# Predictions of a model fitted to DFT for real and hypothetical materials

When a cubic La(110)/cubic CdTe(110) Schottky contact is calculated with ML-r²SCAN+rVV10 with HSE06 band edges (remark: this method failed a lab check), the Schottky barrier to the valence band is 1.3 eV.

When a fcc Pt(111)/rhombohedral RbSmS2(0001) Schottky contact, fit 2 is calculated with ML-r²SCAN+rVV10 with HSE06 band edges (remark: this method failed a lab check; 4f levels left out), the Schottky barrier to the valence band is 0.2 eV.

We ran ML-r²SCAN+rVV10 with HSE06 band edges on a β-WP2(021)/tetragonal Zn3P2(001) Schottky contact (remark: this method failed a lab check) and found that its Schottky barrier to the valence band is 0.3 eV.

We ran ML-r²SCAN+rVV10 with HSE06 band edges on an orthorhombic YGe(111)/trigonal Ag2BaS2(10-11) Schottky contact (remark: this method failed a lab check) and found that its Schottky barrier to the valence band is 1.9 eV.

When a η′-Cu6Sn5(100)/trigonal MgBr2(0001) Schottky contact is calculated with ML-r²SCAN+rVV10 with HSE06 band edges (remark: this method failed a lab check), the Schottky barrier to the valence band is 3.9 eV.

When an orthorhombic Mo2C(010)/hexagonal BeO(10-10) Schottky contact is calculated with ML-r²SCAN+rVV10 with HSE06 band edges (remark: this method failed a lab check), the Schottky barrier to the valence band is 4.7 eV.

We ran ML-r²SCAN+rVV10 with HSE06 band edges on a hexagonal NiAs(10-10)/orthorhombic Ag3PS4(110) Schottky contact (remark: this method failed a lab check) and found that its Schottky barrier to the valence band is 0.9 eV.

We ran ML-r²SCAN+rVV10 with HSE06 band edges on an orthorhombic Co2Si(001)/orthorhombic Ba2ZnAs2(110) Schottky contact (remark: this method failed a lab check) and found that its Schottky barrier to the valence band is 0.5 eV.

We ran ML-r²SCAN+rVV10 with HSE06 band edges on Fm-3m LaSe(100) on P-4m2 InGaAs2(100) [zincblende (110)] (remark: this method failed a lab check) and found that its Schottky barrier to the valence band is 0.5 eV.

When a bcc Na(110)/tetragonal TeO2(110) Schottky contact is calculated with ML-r²SCAN+rVV10 with HSE06 band edges (remark: this method failed a lab check), the Schottky barrier to the valence band is 2.9 eV.

When a hexagonal NiAs(10-11)/monoclinic In2Ge2O7(111) Schottky contact is calculated with ML-r²SCAN+rVV10 with HSE06 band edges (remark: this method failed a lab check), the Schottky barrier to the valence band is 3.4 eV.

When an AlB2-type YSi2(10-10)/As2O3(010) (P21/c) Schottky contact is calculated with ML-r²SCAN+rVV10 with HSE06 band edges (remark: this method failed a lab check), the Schottky barrier to the valence band is 2.8 eV.